Crystal  Space group  System  Theory  Formation energy E_f [eV]
Mg6CaZr(ScO3)6  R-3  neutral Zr vacancy, Zr-rich  ML-r²SCAN  15.75
Ni3Sn  Pm-3m  neutral Sn-site vacancy, Sn-rich conditions  ML-r²SCAN  3.12
AlTaO4  C2/m  neutral O-site vacancy, O-rich conditions  ML-r2SCAN+rVV10  6.61
Sr2InTaO6  Fm-3m  neutral Sr-site vacancy, Sr-rich conditions  ML-r²SCAN  9.15
NbMnGe  Pnma  neutral Mn vacancy, Mn-rich  ML-r²SCAN  1.36
Ca5Pd3  I4/mcm  neutral Ca-site vacancy, Ca-rich conditions  ML-r²SCAN  1.45
VRhPtZn  P4mm  neutral vanadium-site vacancy, V-rich conditions  ML-r²SCAN  2.30
Na3Ba2GaAs2Te2  Ibam  neutral Te-site vacancy, Te-rich conditions  ML-r2SCAN+rVV10  4.10